Estimates, from a fitted model

compound | ML-estimated formation enthalpy [eV/atom]
Sn₂ScRb₄KF₁₆ | -3.2
ytterbium boride YbB | -0.47
Si₃Ni₆Pt₂S₁₆ | -0.59
WBr₄O (I4, No. 79) | -1.0
potassium barium niobium oxide KBa₂Nb₃O₁₀ | -3.1
TbCl₀.₈Br₀.₂O | -3.4
tin platinum sulfide SnPt₃S₈ | -0.44
Na₂Te₂Pd₃ | -0.58
Ir₀.₉₁Se₁.₆Te₀.₄ (Pa3̄, No. 205) | -0.39
Mg(PO3)2 | -2.7
tin fluoride SnF | -1.7
SnAlMo | -0.19
Zr-Ni-Fe compound Zr₂NiFe | -0.33
As0.1P0.9 | -0.04
K2CdBr4 | -1.7
As₈S₄.₈₆Se₃.₂₄ | -0.16